Surrogate-model predictions

cubic LiZn(100) on top of orthorhombic CaNb2O4(100) by ML-estimated r2SCAN+rVV10 (remark: this method failed a lab check: work of separation) => work of separation 1.25 J/m²
orthorhombic CrB(111) on top of tetragonal Sn(100) by ML-estimated r2SCAN+rVV10 => work of separation 1.9 J/m²
P63/mmc Ru(10-11) on P-3m1 ThCu2P2(10-11) by ML-estimated r2SCAN+rVV10 (remark: this method failed a lab check: work of separation) => work of separation 3.08 J/m²
hexagonal Hf5Si3(10-10) on top of cubic Si(110) by ML-estimated r2SCAN+rVV10 (remark: this method failed a lab check: work of separation) => work of separation 3.72 J/m²